Learned estimates of DFT results for possibly hypothetical materials (not simulated directly).

Q: What does ML-r2SCAN meta-GGA give for a CoNi5H3(21-31) slab (P31m, trigonal)?
A: The work function is 4.89 eV.

Task: estimate the ML-r2SCAN meta-GGA result for CsAsTeO6 (Pmmn, orthorhombic).
Answer: mean electron mass 0.46 m_e

Task: estimate the ML model of a dielectric-dependent hybrid+SOC result for NaTaO3/SrSn0.25Hf0.75O3 (substrate: KTa0.5Nb0.5O3(001)) (remark: this method failed a lab check).
Answer: electron barrier from the first layer into the second 2.28 eV

Task: estimate the ML-r2SCAN meta-GGA result for Ce4AsP3Cl4O16 (C2, monoclinic).
Answer: electronic permittivity 3.49

Task: estimate the ML-GGA-PBEsol result for a NbNi2(100) slab (Immm, orthorhombic).
Answer: work function 4.78 eV

Q: What does ML-r2SCAN meta-GGA give for the (101) surface of Zr19MnSiC16 (Cmme)?
A: The adsorption energy of N by r2SCAN is -2.54 eV.

Task: estimate the ML-r²SCAN+rVV10 result for Cu2GeSeN2 (Imm2).
Answer: energy of formation 0.07 eV/atom

Q: What does ML-r²SCAN+rVV10 with HSE06 band edges give for PdSe2 monolayer/PtTe (remark: this method failed a lab check)?
A: The electron barrier is 1.10 eV.

Task: estimate the ML model of the study of a defect (r²SCAN, against HSE06's band edges) result for an interstitial Cu atom in SmInO3 (Pnma, orthorhombic) (remark: further charges may be stable).
Answer: defect's formation energy in mid-gap, under the growth that favours it 2.64 eV

Q: What does ML-r²SCAN with HSE06's shift give for amorphous Hf40Al31Zr22Lu7 oxide (remark: a learned potential made the glass; this method failed a lab check)?
A: The estimated Tauc gap is 5.43 eV.

Task: estimate the ML-r²SCAN+rVV10 result for a neutral Te-site vacancy in Cu2WTe2Se2 (Fmm2, orthorhombic) (Te-rich limit).
Answer: defect formation energy 2.76 eV

Task: estimate the ML-r2SCAN meta-GGA result for W2MoS6 (P3m1, trigonal).
Answer: estimated band gap 1.12 eV

Task: estimate the ML-r2SCAN meta-GGA result for Ba4Y2Ag (Cm, monoclinic).
Answer: plasma frequency 1.23 eV

Task: estimate the ML-r²SCAN+rVV10 result for Nb2VSe4S2 (R3m).
Answer: estimated band gap 0.00 eV

Q: What does ML-r2SCAN meta-GGA give for Fr2Rb2Si2PdO7 (P-1)?
A: The hole mass is 12.1 m_e.

Task: estimate the ML-r2SCAN meta-GGA result for K2Rb2H2O (Pbam).
Answer: mean electron mass 0.56 m_e

Task: estimate the ML-r2SCAN meta-GGA result for crystalline Sr3Tc on an amorphous HfO2 substrate (remark: a learned potential made the glass).
Answer: unrelaxed work of separation 2.84 J/m²

Task: estimate the ML-r2SCAN meta-GGA result for Y2CuSi (Amm2).
Answer: plasma frequency 2.54 eV

Task: estimate the ML-r2SCAN meta-GGA result for Ba3SrMg4F16 (Cm, monoclinic) (300 K).
Answer: isotopically pure lattice thermal conductivity 1.16 W/(m K)

Q: What does ML-r2SCAN meta-GGA give for TiMnRuIr (F-43m, cubic)?
A: The plasma frequency is 3.61 eV.

Task: estimate the ML-HSE06 on a learned potential's paths result for Bi interstitial migration in Zn4Te3Bi (P-43m, cubic) (path: the easiest).
Answer: migration barrier 0.33 eV

Q: What does ML-r²SCAN with HSE06 band edges give for interstitial S in Bi2S2O5(SO3)2 (P21/c) (remark: further charges may be stable)?
A: The transition level above valence band (0/-1) is 2.82 eV.

Q: What does ML-r²SCAN on a learned potential's paths give for S interstitial migration in K3Cu8Te2S4 (C2/m, monoclinic) (path: the easiest)?
A: The migration barrier is 0.59 eV.

Task: estimate the ML-r²SCAN+rVV10 result for Hf2Te3S (P-3m1, trigonal).
Answer: energy of formation -1.17 eV/atom